Estimates for ideal, clean interfaces

Task: estimate the ML-estimated r2SCAN+rVV10 result for NiTe2(0001) (P-3m1) on ScPt3(100) (Pm-3m).
Answer: work of separation (WoS) 2.11 J m-2

Task: estimate the ML-estimated r2SCAN+rVV10 result for SiO2(001) (I-42d) on OsSi(100) (P213).
Answer: work of separation (WoS) 2.65 J m-2

Q: What does ML-estimated r2SCAN+rVV10 give for ZnSnAs2(110) (I-42d) on LaLuO3(001) (Pnma)?
A: The work of separation (WoS) is 1.3 J m-2.

Task: estimate the ML-estimated r2SCAN+rVV10 result for TaB(001) (Cmcm) on AlTaO4(010) (Pbcn) (remark: this method failed a lab check: work of separation).
Answer: work of separation (WoS) 2.41 J m-2